Every entry in this file is a machine-learned estimate of what the listed functional would return, not a calculated or measured result. Some random noise has been added.

Within the estimated r2SCAN+rVV10 approximation, the relaxed adhesion energy (work per area to split the interface, minimized over which surface keeps the impurity) for CoAl(110)/rock salt-type MgO(001) with O impurities at 1.1e15 cm⁻² between film and substrate (remark: this method failed a lab check: a work of adhesion's change between two substrates) takes the value about 1.6 J/m2.
At the estimated r2SCAN+rVV10 level, the relaxed separation work (lower of the values for leaving the impurity on the film or on the substrate) for an overlayer of K(110) on YB6(111) (calcium hexaboride structure) with S impurities at 5.5e14 cm⁻² at the buried interface (remark: this method has passed no lab check, and failed one on pairs that react) is about 0.6 J/m².
The neutral binding energy (referenced to the two isolated neutral defects, positive if pairing is favoured) obtained with estimated HSE06 for a single Ge vacancy as a nearest neighbour of Ni occupying one Ge site in quartz-type GeO2 is 2.75 eV.
For the pair binding energy (energy of the isolated neutral defects minus that of the neutral pair) for substitutional Pt adjacent to an extra Mn atom between lattice sites in germanium, the estimated HSE06 value is 1.4 eV.
For the neutral complex binding energy of the Y-on-Si substitution as a nearest neighbour of the Ta_Ge substitutional defect in SiGe (F-43m), estimated HSE06 yields 3.10 eV.
Here the dopant segregation energy (positive if the dopant prefers the semiconductor interior to every interface site) for substitutional S at the interface that SiGe(001) forms with Mo (remark: an idealized interface) is given by estimated r2SCAN as -2.7 eV.
With the estimated HSE06 functional, the binding energy (neutral pair relative to its separate neutral parts, positive if bound) for a vacancy on the Sn sublattice next to one Sr atom in place of a host Sn atom in SnO2 works out to -0.8 eV.
